Estimates for ideal, clean interfaces

Task: estimate the estimated r2SCAN+rVV10 result for the tetragonal Mo₂B(101)/anti-K2NiF4-type Ca₄P₂O(001) interface (remark: this method failed a lab check: work of separation).
Answer: work of separation 1.8 J/m²

Q: What does estimated r2SCAN+rVV10 give for the Fe2P-type Pd₂Si(112̄1)/monoclinic Pd₅B₂(100) interface?
A: The work of separation is 3 J/m².

Task: estimate the estimated r2SCAN+rVV10 result for the hexagonal NbB₂(101̄1)/cubic Mg₃NF₃(100) interface (remark: this method failed a lab check: work of separation).
Answer: work of separation 1.1 J/m²

Task: estimate the estimated r2SCAN+rVV10 result for the pyrochlore-type La₂Zr₂O₇(110)/wolframite-type InNbO₄(110) interface.
Answer: work of separation 1.6 J/m²

Q: What does estimated r2SCAN+rVV10 give for Tl(0001) on In2O3(0001) (corundum structure) (remark: this method failed a lab check: a work of adhesion's change between two substrates)?
A: The work of separation is 1.1 J/m².

Task: estimate the estimated r2SCAN+rVV10 result for the cubic Si(100)/tetragonal HgCdTe₂(100) [zincblende (110)] interface.
Answer: work of separation 1.3 J/m²

Task: estimate the estimated r2SCAN+rVV10 result for Ba(110) on rock salt-type TaN(110) (remark: this method has passed no lab check, and failed one on pairs that react).
Answer: work of separation 2.5 J/m²

Task: estimate the estimated r2SCAN+rVV10 result for the orthorhombic Fe₃C(010)/rhombohedral Ni₃C(011̄2) interface.
Answer: work of separation 5.4 J/m²

Task: estimate the estimated r2SCAN+rVV10 result for the tetragonal NiSi₃P₄(102)/cubic antiperovskite K₃OI(110) interface.
Answer: work of separation 0.4 J/m²

Task: estimate the estimated r2SCAN+rVV10 result for F-43m ZnS(111)B on Fm-3m PbSe(111).
Answer: work of separation 0.7 J/m²

Task: estimate the estimated r2SCAN+rVV10 result for the face-centered cubic Th(100)/hexagonal NbN(101̄1) interface.
Answer: work of separation 3 J/m²

Task: estimate the estimated r2SCAN+rVV10 result for Cmc21 BaZnF4(010) on Pnma Sr3GeO(100).
Answer: work of separation 0.8 J/m²

Q: What does estimated r2SCAN+rVV10 give for P21/c MoO2(010) on I4/mmm RbAgO(101) (remark: this method failed a lab check: work of separation)?
A: The work of separation is 0.4 J/m².

Q: What does estimated r2SCAN+rVV10 give for the rock-salt ThGe(100)/L12 ThRh₃(100) interface?
A: The work of separation is 5.3 J/m².

Task: estimate the estimated r2SCAN+rVV10 result for the body-centered cubic W(110)/chalcopyrite MgGeAs₂(001) interface (remark: this method failed a lab check: work of separation).
Answer: work of separation 2.9 J/m²

Task: estimate the estimated r2SCAN+rVV10 result for the FeB-type ZrGe(001)/tetragonal Ba₄Sb₂O(001) interface (remark: this method failed a lab check: work of separation).
Answer: work of separation 0.9 J/m²